Estimated by a model fitted to DFT

hexagonal GaN, Se-Si pair (Se_N–Si_N) by ML-estimated HSE → E_b (positive = bound) for E_F = E_v + E_g/2 0.47 eV
4H-SiC [P63mc], B on C's site next to interstitial vanadium (V, which isn't a vacancy) by surrogate HSE → E_b (positive = bound) for B_C⁻ + vanadium_i²⁺ ⇌ (B_C–vanadium_i)⁺ 1.79 eV
alpha-quartz SiO2, Al-Y pair (Al_Si–Y_Si) by ML-HSE (remark: shallow levels aren't counted) → (2+/+) charge transition level above the VBM 0.21 eV
2H-MoS2 [P63/mmc], P on Mo's site next to W on Mo's site by estimated HSE (remark: shallow levels aren't counted) → (0/-) charge transition level above the VBM 0.28 eV
HfZrO4 [No. 7], Ca-I pair (Ca_Zr–I_O), ordered arrangement of the alloy atoms by ML-predicted HSE (remark: shallow levels aren't counted) → (+/-) charge transition level above the VBM 1.6 eV
bixbyite Sc2O3, migration of the B interstitial, q = -1 by ML-HSE → migration barrier 1.88 eV
GeO2 [P3121], I migration by the interstitial mechanism, α-quartz, charge +3 by ML-estimated HSE → migration barrier 1.15 eV
monoclinic HfO2 [P21/c], N on O's site next to Si on O's site by ML-estimated HSE → E_b (positive = bound) for N_O⁻ + Si_O⁶⁺ ⇌ (N_O–Si_O)⁵⁺ 3.02 eV
θ-Al2O3, migration of the Mo interstitial, q = +6 by surrogate r²SCAN → migration barrier 2.62 eV
InGaAs2 [P-4m2], Mo migration by the interstitial mechanism, ordered zinc-blende, charge +3 by estimated r²SCAN → migration barrier 1.27 eV
ZrO2 [P42/nmc], Sb migration by the interstitial mechanism, tetragonal, charge +5 by ML-predicted r²SCAN → migration barrier 2.83 eV
diamond cubic Si [No. 227], Mg-vacancy pair (Mg_Si–Vac_Si) by ML-HSE → E_b (positive = bound) for Mg_Si⁰ + Vac_Si⁰ ⇌ (Mg_Si–Vac_Si)⁰ 2.76 eV
zinc-blende GaSb, migration of the Mo interstitial, q = +2 by estimated HSE → migration barrier 1.22 eV
anatase TiO2, migration of the I interstitial, q = +3 by ML-estimated r²SCAN → migration barrier 1.44 eV
wurtzite AlN, Br-W pair (Br_N–W_Al) by ML-HSE (remark: shallow levels aren't counted) → (0/-) charge transition level above the VBM 4.85 eV
rhombohedral YOF, migration of the As interstitial, q = +5 by surrogate HSE → migration barrier 2.46 eV